VCrP(210) surface (Pnma) | ML-r²SCAN | workfunction 4.43 eV